Estimates from a network trained on simulations for possibly hypothetical materials (not calculations)

| formula | space group | system | theory | dissolution energy from the elemental solute [eV] |
|---|---|---|---|---|
| fcc palladium | - | dilute solid solution of cobalt | ML-r²SCAN | -0.13 |
| indium (In) | I4/mmm | dilute solid solution of zirconium | ML-r²SCAN | -0.50 |
| titanium (Ti) | P63/mmc | dilute solid solution of cobalt | ML-r²SCAN | 0.61 |
| aluminum (Al) | Fm-3m | dilute solid solution of scandium | ML-r²SCAN | -1.22 |